Surrogate-model predictions

At the surrogate r²SCAN+rVV10 level, W(110) [Im-3m] grown on orthorhombic SrCaGe(100) (remark: this method failed a lab check: work of separation) shows a work of separation of 1.2 J/m².
According to surrogate r²SCAN+rVV10, Pm-3m MgPd(100) on Fm-3m Pt(111) has a work of separation of 3.7 J/m².
At the surrogate r²SCAN+rVV10 level, cubic LaH2(110) grown on cubic ScF3(110) (remark: this method failed a lab check: work of separation) shows a work of separation of 0.9 J/m².
At the surrogate r²SCAN+rVV10 level, W(110) [Pm-3n] grown on hexagonal AgAlO2(10-10) (remark: this method failed a lab check: work of separation) shows a work of separation of 2.5 J/m².
According to surrogate r²SCAN+rVV10, hexagonal Ni3N(0001) grown on monoclinic HfTe3(001) has a work of separation of 1.9 J/m².
At the surrogate r²SCAN+rVV10 level, cubic Rh(100) grown on tetragonal TaRu(101) shows a work of separation of 5.6 J/m².
At the surrogate r²SCAN+rVV10 level, hexagonal Nb5N6(10-10) grown on tetragonal In(110) shows a work of separation of 2.1 J/m².
According to surrogate r²SCAN+rVV10, trigonal CaMg2As2(0001) grown on cubic BaF2(111) has a work of separation of 1.2 J/m².
According to surrogate r²SCAN+rVV10, cubic LaRh2(110) grown on tetragonal V5Si3(110) has a work of separation of 4 J/m².
According to surrogate r²SCAN+rVV10, La(001) on a ZnAl2O4(001) (spinel structure) substrate (remark: this method failed a lab check: a work of adhesion's change between two substrates) has a work of separation of 1.7 J/m².
At the surrogate r²SCAN+rVV10 level, cubic TiRe(100) grown on rhombohedral NaYS2(10-14) (remark: this method failed a lab check: work of separation) shows a work of separation of 1.6 J/m².
According to surrogate r²SCAN+rVV10, cubic ScSb(100) grown on cubic SrF2(110) (remark: this method failed a lab check: work of separation) has a work of separation of 0.5 J/m².